Surrogate-model predictions

At the estimated r2SCAN+rVV10 level, a CoAl(110) coating on Zr-terminated Zr2SnC(0001) (remark: this method has passed no lab check, and failed one on pairs that react) shows a reversible work per unit area to separate the interface into two free surfaces of 4.22 J/m^2. According to estimated r2SCAN+rVV10, Pm-3n Nb3Pt(111) on C2/m TaSb2(10-1) has a work per unit area to separate the interface into two free surfaces of 2.74 J/m^2. At the estimated r2SCAN+rVV10 level, MgBr2(0001) (P-3m1) with a Zr5Ge3(0001) (P6_3/mcm) overlayer (remark: this method failed a lab check: work of separation) shows a work per unit area to separate the interface into two free surfaces of 0.59 J/m^2. According to estimated r2SCAN+rVV10, P6/mmm MgB2(10-11) on P-3m1 Sb2Te(0001) has a work per unit area to separate the interface into two free surfaces of 0.86 J/m^2. According to estimated r2SCAN+rVV10, Tb(0001) (P6_3/mmc) with a Nb4AlC3(0001) (P6_3/mmc) overlayer has a work per unit area to separate the interface into two free surfaces of 3.16 J/m^2. According to estimated r2SCAN+rVV10, GdNbO4(010) (C2/c) with a HfC(100) (Fm-3m) overlayer (remark: this method failed a lab check: work of separation) has a work per unit area to separate the interface into two free surfaces of 1.26 J/m^2. According to estimated r2SCAN+rVV10, RbH(110) (Fm-3m) with an In(110) (I4/mmm) overlayer (remark: this method failed a lab check: work of separation) has a work per unit area to separate the interface into two free surfaces of 0.69 J/m^2. According to estimated r2SCAN+rVV10, a Ca(111) coating on KTaO3(110) (remark: this method failed a lab check: a work of adhesion's change between two substrates) has a reversible work per unit area to separate the interface into two free surfaces of 1.42 J/m^2. At the estimated r2SCAN+rVV10 level, Sn(100) (I4_1/amd) with a RuB2(001) (Pmmn) overlayer shows a work per unit area to separate the interface into two free surfaces of 2.77 J/m^2. According to estimated r2SCAN+rVV10, Sc(0001) on N-ended Ti3AlN(111) (antiperovskite structure) (remark: this method has passed no lab check, and failed one on pairs that react) has a reversible work per unit area to separate the interface into two free surfaces of 3.8 J/m^2. According to estimated r2SCAN+rVV10, a Ce(111) coating on LaGaO3(100) (remark: this method failed a lab check: a work of adhesion's change between two substrates) has a reversible work per unit area to separate the interface into two free surfaces of 2.45 J/m^2. According to estimated r2SCAN+rVV10, BaTe2(112) (I4/mcm) with a SrZn2As2(10-11) (P-3m1) overlayer has a work per unit area to separate the interface into two free surfaces of 0.53 J/m^2. At the estimated r2SCAN+rVV10 level, Cu2ZnSnS4(100) (I-4) with an In(110) (I4/mmm) overlayer (remark: this method failed a lab check: work of separation) shows a work per unit area to separate the interface into two free surfaces of 1.18 J/m^2. According to estimated r2SCAN+rVV10, BaSnO3(100) (Pm-3m) with a ScRh3(100) (Pm-3m) overlayer (remark: this method failed a lab check: work of separation) has a work per unit area to separate the interface into two free surfaces of 2.48 J/m^2. At the estimated r2SCAN+rVV10 level, an AgMg(110) coating on Y2SiO5(001) (remark: this method failed a lab check: a work of adhesion's change between two substrates) shows a reversible work per unit area to separate the interface into two free surfaces of 0.94 J/m^2. According to estimated r2SCAN+rVV10, an Y(0001) coating on Ti-terminated TiB2(0001) (remark: this method has passed no lab check, and failed one on pairs that react) has a reversible work per unit area to separate the interface into two free surfaces of 3.17 J/m^2. According to estimated r2SCAN+rVV10, a Pt(001) coating on Ta-terminated Ta2N(10−11) (remark: this method has passed no lab check, and failed one on pairs that react) has a reversible work per unit area to separate the interface into two free surfaces of 6.14 J/m^2. According to estimated r2SCAN+rVV10, R-3m PdCoO2(01-15) on P6/mmm YbSi2(11-20) has a work per unit area to separate the interface into two free surfaces of 3.12 J/m^2. According to estimated r2SCAN+rVV10, SrTiO3(100) (Pm-3m) with an Y3Ge5(011) (Fdd2) overlayer (remark: this method failed a lab check: work of separation) has a work per unit area to separate the interface into two free surfaces of 1.91 J/m^2. At the estimated r2SCAN+rVV10 level, P63/mmc Os(10-11) on I41md NbAs(001) shows a work per unit area to separate the interface into two free surfaces of 5.69 J/m^2. At the estimated r2SCAN+rVV10 level, Pm-3n W(100) on R-3m HgIn(10-14) shows a work per unit area to separate the interface into two free surfaces of 2.96 J/m^2. At the estimated r2SCAN+rVV10 level, P-62m TaN(10-10) on P3121 AlAsO4(0001) (remark: this method failed a lab check: work of separation) shows a work per unit area to separate the interface into two free surfaces of 3.3 J/m^2. According to estimated r2SCAN+rVV10, YI3(0001) (R-3) with an YOF(01-12) (R-3m) overlayer has a work per unit area to separate the interface into two free surfaces of 0.26 J/m^2. According to estimated r2SCAN+rVV10, Ta2B(001) (I4/mcm) with an YSi2(001) (I4_1/amd) overlayer has a work per unit area to separate the interface into two free surfaces of 4.75 J/m^2.